Nb3AsP6O24 (space group #146) by ML-DFT-r2SCAN -> elastic shear modulus 32.0 GPa
strontium monoaluminate (space group #62) by ML-DFT-r2SCAN -> lattice contribution to the thermal conductivity at 300 K (directional average, single isotope per element, r2SCAN + BTE) 10.4 W/(m K)
B33Mg23Ni10W34 metallic glass by ML-DFT-r2SCAN (remark: a learned potential made the glass) -> formation energy 0.10 eV per atom
a-Si0.95Sc0.05O1.975 by an ML model of a learned potential -> density ρ 2.22 g/cm3
SrV on amorphous SiO2 by ML-DFT-r2SCAN (remark: a learned potential made the glass; this method failed a lab check) -> Φm,eff 2.88 eV
MnSiP5 (space group #8), Si_i by ML-r2SCAN+rVV10 with HSE06 band edges (remark: further charges may be stable) -> ε(+1/0) − Ev 0.97 eV
PtAg2 (space group #12) by ML-DFT-r2SCAN -> ωp 6.09 eV
PbTe(100) grown on PbF4(001) by ML-r2SCAN+rVV10 with HSE06 band edges -> valence band offset Ev(PbTe) − Ev(PbF4) 3.83 eV